Surrogate-model predictions

ML-estimated r2SCAN run on La2O3 (P-3m1), interstitially diffusing Zr, q = +4, hexagonal finished: migration enthalpy = 1.7 eV
ML-HSE06 run on B4 ZnO, arsenic replacing an oxygen atom next to substitutional carbon on the oxygen sublattice finished: binding energy (Fermi level at the conduction band's bottom) = 0.42 eV
ML-estimated HSE06 run on diamond-cubic Ge, Ru on the Ge sublattice paired with Ga substituting for Ge at nearest-neighbour distance finished: defect-pair binding energy for Ga_Ge(-1) + Ru_Ge(+2) → Ga_Ge–Ru_Ge(+1) = 0.79 eV
surrogate HSE06 run on alpha-quartz SiO2, Sn on Si's site next to Sn on Si's site finished: neutral binding energy = -0.15 eV
estimated HSE06 run on 4H-SiC, F_i-N_i complex (remark: shallow levels aren't counted) finished: transition level above valence band (-1/-2) = 2.37 eV
surrogate HSE06 run on wurtzite BeO, one Zr atom in place of a host Be atom and one Ag atom in place of a host Be atom on neighbouring sites (remark: shallow levels aren't counted) finished: transition level below conduction band (0/-1) = 2.93 eV
surrogate HSE06 run on wurtzite AlN, Li at an interstitial site and a single Ga atom replacing N on neighbouring sites finished: E_B (neutral) = 3.15 eV
surrogate HSE06 run on zinc-blende GaP (F-43m), complex of a carbon atom occupying a gallium site and a Sc_Ga substitution (remark: shallow levels aren't counted) finished: thermodynamic charge transition level (0/-1) from the valence band = 1.63 eV
surrogate HSE06 run on tetragonal SnO, nearest-neighbour pair of La at a site normally held by Sn and Ta occupying one Sn site finished: neutral-state association energy = 0.83 eV
surrogate HSE06 run on 2H-WS2, Re-on-W substitution immediately neighbouring Ba substituting for W (remark: shallow levels aren't counted) finished: 0/-1 ionization level above the VBM = 0.39 eV
estimated HSE06 run on β-Si3N4, Ca_Si substitutional defect adjacent to the Li-on-Si substitution (remark: shallow levels aren't counted) finished: transition level above valence band (-4/-5) = 3.66 eV
ML-estimated HSE06 run on wurtzite GaN (P63mc), interstitial H next to interstitial O (remark: shallow levels aren't counted) finished: ε(+1/-1) referenced to the valence band edge = 2.03 eV
ML-estimated HSE06 run on diamond cubic Si (Fd-3m), Cl_i interstitial paired with a Mn interstitial finished: binding energy (positive if they attract) (Cl_i(+1) + Mn_i(+1) → Cl_i–Mn_i(+2)) = 0.53 eV
surrogate HSE06 run on rutile TiO2, rhenium at a titanium site beside substitutional sodium on the titanium sublattice finished: binding energy (positive if they attract) (between neutral defects) = 6.33 eV
surrogate HSE06 run on α-Al2O3, Ca on Al's site next to Sr on Al's site finished: binding energy for all-neutral constituents = 0.93 eV
estimated HSE06 run on cubic BN, zinc in place of one boron atom next to a vacant nitrogen site (remark: shallow levels aren't counted) finished: CBM-referenced depth of ε(+2/+1) = 4.86 eV